Estimates, from a fitted model

Columns: ML-estimated forbidden gap [electron volts]; ML-estimated Debye temperature [kelvins]
EuCd0.48Zn0.52GeS4 is 2.48 254
CoAs0.06I1.94O6 is 3.53 242
Mg0.85Zn0.15GeN2 is 3.87 641
Sn2AsS1.2O0.8I3 is 1.77 138
Ge0.91Sr0.09S is 1.66 266
Cs2NdAgCl6 is 4.74 168
Ca2FeMo0.2S0.8O6 is 2.33 441
RbGd0.9Nd0.1S2 is 3.72 252
NdLaO3 is 5.06 381
Al0.57Ga1.43O3 is 5.48 628
Lu2ZnSe4 is 1.86 219
Cs2Ni3S4 is 1.39 181
Ag2Te3Ga2Se is 1.33 184
Ru0.85Ir0.15O2 (Pa-3, #205) is 0.53 542
W0.2Sn0.8S2 is 1.63 222
ZnSi0.2Sn0.8N2 is 1.91 487
SrPClO3 is 7.20 380
Rb4Ag9Sb4S11.4Se0.6 is 1.95 153
Nb2PdS6 is 0.82 269
Cd4As2Cl3 is 1.91 177
Fd-3m NaBi2Cl7 is 3.28 156
NaInF4 is 7.42 352
Sr0.1Ba2.9P3N7 is 4.10 409
Rb0.03Na3.97MgGe2Se6 is 2.53 217